formula	theory	remark	density [g/cm³]
amorphous Ti73Ge15Al6Ta6 oxide	ML-r²SCAN+rVV10	a learned potential made the glass	4.23